ML-r2SCAN+rVV10 predicts that Ba3In3O16 in C222 has an energy of formation of -1.38 eV/atom.
ML-r²SCAN predicts that Tb2ScSi2Ag in I4/mmm has an energy of formation of -0.68 eV/atom.
ML-r²SCAN gives trigonal PbHf₂Au₄ in P3̄m1, #164 an energy of formation of -0.40 eV/atom.
ML-r2SCAN+rVV10 predicts that TeRu2P2 in Pnma has an energy of formation of -0.44 eV/atom.
ML-r2SCAN+rVV10 predicts that monoclinic C₃₂H₃₂N₂O₃ in C2, #5 has an energy of formation of -0.10 eV/atom.
ML-r2SCAN+rVV10 gives tetragonal CrGeSe in P4/nmm, #129 an energy of formation of -0.26 eV/atom.
ML-r²SCAN gives monoclinic Co₅Ir₇ in C2/m, #12 an energy of formation of 0.06 eV/atom.
ML-r²SCAN gives tetragonal Zr₆ZnAu in I4/mmm, #139 an energy of formation of -0.21 eV/atom.
ML-r2SCAN+rVV10 predicts that tetragonal ZrAsS in P4/nmm, #129 has an energy of formation of -1.34 eV/atom.
ML-r²SCAN predicts that orthorhombic La₄SnGeN in Cmcm, #63 has an energy of formation of -1.04 eV/atom.
ML-GGA-PBEsol predicts that rhombohedral Ce₃Er₃Ga₃Cu₁₂Pt in R3̄m, #166 has an energy of formation of -0.33 eV/atom.
ML-r²SCAN predicts that orthorhombic V₂As₂₄O₄₁ in P222, #16 has an energy of formation of -1.28 eV/atom.
ML-r²SCAN predicts that GeSi7As6 in C2/m has an energy of formation of -0.07 eV/atom.
ML-r²SCAN predicts that HfTeP in P4/nmm has an energy of formation of -0.86 eV/atom.
ML-r2SCAN+rVV10 gives monoclinic ordered Sc₄Sb₁.₅As₁.₅ in C2, #5 an energy of formation of -1.22 eV/atom.
ML-r²SCAN gives monoclinic Ca₂₁Hf₇Mg₃PbO₄₀ in P2₁, #4 an energy of formation of -3.28 eV/atom.
ML-r²SCAN gives rhombohedral Ag₃Bi₃SnS₈ in R3̄m, #166 an energy of formation of -0.35 eV/atom.
ML-r²SCAN gives triclinic BaAgW₂O₈ in P1̄, #2 an energy of formation of -2.18 eV/atom.
ML-r²SCAN predicts that rhombohedral Lu₆Mn₂CoSe₆O₆ in R3̄m, #166 has an energy of formation of -2.56 eV/atom.
ML-r²SCAN gives monoclinic Pr₇Zn₅In₇Ni₇N₁₇ in P2₁, #4 an energy of formation of -0.56 eV/atom.
ML-r²SCAN predicts that MgTi3N4 in R-3m has an energy of formation of -1.75 eV/atom.
ML-r²SCAN gives orthorhombic AgUO₂(InO₃) in Pbcm, #57 an energy of formation of -2.25 eV/atom.
ML-r²SCAN gives tetragonal Pt₂MoRh₅B₂ in P4/mbm, #127 an energy of formation of -0.27 eV/atom.
ML-r²SCAN gives monoclinic SrPdAg₃ in P2₁/m, #11 an energy of formation of -0.25 eV/atom.
ML-r²SCAN predicts that orthorhombic Ba₅ZrNi₆ in Cmmm, #65 has an energy of formation of 0.05 eV/atom.
ML-r²SCAN gives rhombohedral Ba₃RaGa₃Al₃O₁₂Te in R3c, #161 an energy of formation of -2.82 eV/atom.
ML-r2SCAN+U+rVV10 predicts that monoclinic Fe(WH₃)₂C₂O₄ in C2/c, #15 has an energy of formation of -0.84 eV/atom.
ML-HSE predicts that YBi2NiO6 in R3 has an energy of formation of -1.67 eV/atom.
ML-r²SCAN gives Zr3TaSn4Pb2C4 in P2/m an energy of formation of -0.46 eV/atom.
ML-r²SCAN gives Sr3Zr2Al2As2O15 in C2/m an energy of formation of -2.90 eV/atom.
ML-r²SCAN predicts that hexagonal Lu₂RuO₅ in P6₃/mmc, #194 has an energy of formation of -2.69 eV/atom.
ML-r²SCAN gives orthorhombic Au₂RhP in Amm2, #38 an energy of formation of -0.19 eV/atom.